Machine-learning estimates, not calculations

surrogate r2SCAN+rVV10 gives a Fm-3m Cu (100)/Pnma Ca2Sn (001) stack (remark: this method failed a lab check: work of separation) a work of separation of 1.9 J/m2. surrogate r2SCAN+rVV10 predicts that a Fm-3m Ca (111)/P63/mmc Tl (0001) stack has a work of separation of 1.33 J/m2. surrogate r2SCAN+rVV10 predicts that a Fm-3m Ir (110)/P63/mmc PtSn (10-10) stack has a work of separation of 3.21 J/m2. surrogate r2SCAN+rVV10 predicts that a P42/mnm CoGa3 (001)/Immm Na2PtO2 (010) stack (remark: this method failed a lab check: work of separation) has a work of separation of 1.32 J/m2. surrogate r2SCAN+rVV10 gives a Pm-3m LiTl (110)/Fm-3m Al (111) stack a work of separation of 1.2 J/m2. surrogate r2SCAN+rVV10 gives a Pm-3m ScAl3 (110)/Fm-3m CaO (100) stack (remark: this method failed a lab check: work of separation) a work of separation of 0.95 J/m2. surrogate r2SCAN+rVV10 predicts that P4/nmm SnO(001) on Cmce Ba2PdF6(100) has a work of separation of 0.29 J/m2. surrogate r2SCAN+rVV10 gives a P63/mmc Re (0001)/P4bm Ba2TiSi2O8 (100) stack (remark: this method failed a lab check: work of separation) a work of separation of 0.97 J/m2. surrogate r2SCAN+rVV10 predicts that a Cmce Ga (001)/C2/m As2Te3 (001) stack (remark: this method failed a lab check: work of separation) has a work of separation of 0.52 J/m2. surrogate r2SCAN+rVV10 predicts that a R3m InSe (0001)/R-3m NaYS2 (0001) stack has a work of separation of 0.29 J/m2. surrogate r2SCAN+rVV10 gives an I41/amd YSi2 (101)/P-3m1 Pr2O2Se (01-11) stack (remark: this method failed a lab check: work of separation) a work of separation of 1.34 J/m2. surrogate r2SCAN+rVV10 gives an Im-3m Ir3Ge7 (110)/Im-3m Cs (110) stack a work of separation of 1.24 J/m2. surrogate r2SCAN+rVV10 gives a P63/mmc Ta4AlC3 (0001)/F-43m InP (111)B stack (remark: this method failed a lab check: work of separation) a work of separation of 3.48 J/m2. surrogate r2SCAN+rVV10 gives I4/mcm Mo5Ge3(101) on Pm-3m Pd3Sn(111) a work of separation of 3.06 J/m2. surrogate r2SCAN+rVV10 gives a Pm-3n W (110)/P63/mmc V2GaC (0001) stack a work of separation of 5.47 J/m2. surrogate r2SCAN+rVV10 gives a P4/nmm PaAs2 (001)/Pna21 ZnCl2 (010) stack (remark: this method failed a lab check: work of separation) a work of separation of 0.72 J/m2. surrogate r2SCAN+rVV10 predicts that a P42/mnm MoO2 (001)/Pm-3m BaZrO3 (100) stack (remark: this method failed a lab check: work of separation) has a work of separation of 1.69 J/m2. surrogate r2SCAN+rVV10 gives a Pm-3m TbMg (100)/Pm-3m TiRu (110) stack a work of separation of 3.1 J/m2. surrogate r2SCAN+rVV10 predicts that a P6/mmm LaCu2 (0001)/Pm-3m SrMg (110) stack has a work of separation of 2.02 J/m2. surrogate r2SCAN+rVV10 predicts that Ti(0001) on BaO-ended BaTiO3(001) (cubic perovskite structure) (remark: this method failed a lab check: a work of adhesion's change between two substrates) has a work of separation of 1.4 J/m2. surrogate r2SCAN+rVV10 predicts that an I41md NbAs (001)/Aea2 Si2CN4 (100) stack (remark: this method failed a lab check: work of separation) has a work of separation of 3.16 J/m2. surrogate r2SCAN+rVV10 gives a P6/mmm ZrB2 (11-20)/P63/mmc Ti2GaN (10-11) stack a work of separation of 3.2 J/m2. surrogate r2SCAN+rVV10 gives a C2/m As2Te3 (001)/Ama2 Sr2SnS4 (010) stack a work of separation of 0.38 J/m2. surrogate r2SCAN+rVV10 predicts that a Fm-3m Ir2P (110)/R-3m Bi (0001) stack has a work of separation of 1.43 J/m2. surrogate r2SCAN+rVV10 gives a Pm-3m PdCu3 (110)/Fm-3m Ir (111) stack a work of separation of 3.83 J/m2. surrogate r2SCAN+rVV10 predicts that P63/mmc Os(10-11) on P-3m1 Ta2C(0001) has a work of separation of 6.96 J/m2. surrogate r2SCAN+rVV10 predicts that Pnma Co2Si(100) on P41212 TeO2(110) (remark: this method failed a lab check: work of separation) has a work of separation of 1.94 J/m2. surrogate r2SCAN+rVV10 gives a Cmcm NiB (010)/Fd-3m LiZn (100) stack a work of separation of 2.9 J/m2. surrogate r2SCAN+rVV10 gives a P63/mmc Mg (10-11)/C2/m Ni3Sn4 (100) stack a work of separation of 2.15 J/m2. surrogate r2SCAN+rVV10 gives Rh (001) on top of NbSi2 (11−21) (remark: this method has passed no lab check, and failed one on pairs that react) a work of separation of 5.11 J/m2. surrogate r2SCAN+rVV10 gives R-3c Ti2O3(0001) on P4/mmm TaRu(110) a work of separation of 2.82 J/m2. surrogate r2SCAN+rVV10 gives Fm-3m Pd(111) on P42/mnm MgH2(100) (remark: this method failed a lab check: work of separation) a work of separation of 2.69 J/m2.